Neural-network predictions for possibly hypothetical materials (not first-principles results).

At the ML-r2SCAN meta-GGA level, Sr4MgAl2 in R-3m, no. 166 shows an unscreened Drude plasma frequency ħω_p of 1.94 eV.
According to ML-r2SCAN meta-GGA, Li4Zn3Al in P-4m2, no. 115 has an unscreened Drude plasma frequency ħω_p of 7.24 eV.
According to ML-r2SCAN meta-GGA, ZrW2Si2C in P4/mmm has an unscreened Drude plasma frequency ħω_p of 4.11 eV.
According to ML-r2SCAN meta-GGA, Y2Au3Zn5 in P-4m2, no. 115 has an unscreened Drude plasma frequency ħω_p of 5.57 eV.
According to ML-r2SCAN meta-GGA, In2Ni3RuGa4 in P-4m2, no. 115 has an unscreened Drude plasma frequency ħω_p of 4.55 eV.
At the ML-r2SCAN meta-GGA level, La3Ga3Al8 in Immm, no. 71 shows an unscreened Drude plasma frequency ħω_p of 3.75 eV.
At the ML-r2SCAN meta-GGA level, Y2MgSn7 in P-4m2 shows an unscreened Drude plasma frequency ħω_p of 4.07 eV.
At the ML-r2SCAN meta-GGA level, Ag3Ga in Pmmn shows an unscreened Drude plasma frequency ħω_p of 7.72 eV.
At the ML-r2SCAN meta-GGA level, Zr3CuPtAuZn3 in I4mm, no. 107 shows an unscreened Drude plasma frequency ħω_p of 3.07 eV.
According to ML-r2SCAN meta-GGA, Sr2RuAl2 in P2/m, no. 10 has an unscreened Drude plasma frequency ħω_p of 2.86 eV.
At the ML-r²SCAN+rVV10 level, La5AsTe4 in Pm, no. 6 shows an unscreened Drude plasma frequency ħω_p of 3.43 eV.
According to ML-r2SCAN meta-GGA, GaTaNiSi2 in C2/m, no. 12 has an unscreened Drude plasma frequency ħω_p of 3.10 eV.
At the ML-r2SCAN meta-GGA level, Y3AsTe2 in Immm, no. 71 shows an unscreened Drude plasma frequency ħω_p of 4.13 eV.
At the ML-r²SCAN+rVV10 level, CsPdSe in C2/m shows an unscreened Drude plasma frequency ħω_p of 2.60 eV.
According to ML-r2SCAN meta-GGA, PrMg2Pd9 in P63/mmc, no. 194 has an unscreened Drude plasma frequency ħω_p of 3.35 eV.
At the ML-r2SCAN meta-GGA level, TeNi5Zn4 in P4/mmm, no. 123 shows an unscreened Drude plasma frequency ħω_p of 4.86 eV.
According to ML-r2SCAN meta-GGA, EuCo2As2 in I4/mmm, no. 139 has an unscreened Drude plasma frequency ħω_p of 3.80 eV.
At the ML-r2SCAN meta-GGA level, Yb5Sn3 in P63/mcm shows an unscreened Drude plasma frequency ħω_p of 1.23 eV.
At the ML-r2SCAN meta-GGA level, MoIr8 in I4/mmm, no. 139 shows an unscreened Drude plasma frequency ħω_p of 6.46 eV.
At the ML-r2SCAN meta-GGA level, LaMg2Al in P4/mmm, no. 123 shows an unscreened Drude plasma frequency ħω_p of 4.08 eV.
According to ML-r2SCAN meta-GGA, ScIr4Al3 in P4/mmm, no. 123 has an unscreened Drude plasma frequency ħω_p of 3.38 eV.
At the ML-r2SCAN meta-GGA level, ScTaMg5 in P4/mmm, no. 123 shows an unscreened Drude plasma frequency ħω_p of 3.74 eV.
At the ML-r2SCAN meta-GGA level, Zr5Ni6Sn5 in I-4m2, no. 119 shows an unscreened Drude plasma frequency ħω_p of 1.64 eV.
At the ML-r2SCAN meta-GGA level, Cr4ScAl in P4/mmm, no. 123 shows an unscreened Drude plasma frequency ħω_p of 2.04 eV.
According to ML-r2SCAN meta-GGA, CaSnPdPt8Au6 in Cmcm, no. 63 has an unscreened Drude plasma frequency ħω_p of 4.15 eV.
According to ML-r2SCAN meta-GGA, Ca2Ag2Mg in C2/m has an unscreened Drude plasma frequency ħω_p of 4.48 eV.
According to ML-r2SCAN meta-GGA, NiAu2Zn in P4mm, no. 99 has an unscreened Drude plasma frequency ħω_p of 6.68 eV.
According to ML-r2SCAN meta-GGA, Cu6AuGa2 in Immm, no. 71 has an unscreened Drude plasma frequency ħω_p of 6.56 eV.
According to ML-r²SCAN+rVV10, YPr2CSb in P4/mmm, no. 123 has an unscreened Drude plasma frequency ħω_p of 4.41 eV.
At the ML-r2SCAN meta-GGA level, Y16Ge2P3Se8N3 in P4/mmm shows an unscreened Drude plasma frequency ħω_p of 3.22 eV.
At the ML-r2SCAN meta-GGA level, Sr2Pd4MgSn3 in P-4m2 shows an unscreened Drude plasma frequency ħω_p of 4.57 eV.
At the ML-r2SCAN meta-GGA level, Pt2Mn3Al in P4/mmm shows an unscreened Drude plasma frequency ħω_p of 3.38 eV.